MgSiN2 (100) (β-NaFeO2 structure)/TiAl (101) interface by ML-r2SCAN+rVV10 (remark: this method failed a lab check) -> W_sep 2.53 J m-2
Ba3Ag2Sn7 (space group Cmmm), (100) surface by ML-r2SCAN -> WF 3.42 eV